Lu(HSeO3)(SeO3)·2H2O [P2_12_12_1]; ML-r²SCAN+rVV10; hole mass: 7.3 m0
NiZn2K3F9 [P-3m1]; ML-r²SCAN+U; hole mass: 2.43 m0